Rough figures, taken from calculations and perturbed at random

approximate HSE06 run on 4H-SiC, interstitial N as a nearest neighbour of O substituting for C (remark: O_C–N_i(0) can rearrange into a lower defect; O_C–N_i can rearrange into a lower defect; N_i can rearrange into a lower defect) finished: complex binding energy, O_C(+1) + N_i(-1) → O_C–N_i(0) = 2.59 eV
approximate HSE06 run on baddeleyite-type HfO2, La on Hf's site next to Zr on Hf's site (remark: the host may rearrange around La_Hf(+2)) finished: binding energy (positive if they attract) (La_Hf(+2) + Zr_Hf(0) → La_Hf–Zr_Hf(+2)) = 0.1 eV
approximate HSE06 run on wurtzite GaN, Zn on the Ga sublattice and S on the N sublattice side by side finished: binding energy in the neutral charge state = 3.7 eV
approximate HSE06 run on monoclinic ZrO2 (P21/c), Si_Zr substitutional defect paired with Ga at a site normally held by Zr at nearest-neighbour distance (remark: some electrons of Ga_Zr–Si_Zr(-3) may be the host's own; the host may rearrange around Ga_Zr–Si_Zr(-3); some electrons of Si_Zr(-2) may be the host's own) finished: binding energy of the -3 complex = 0.1 eV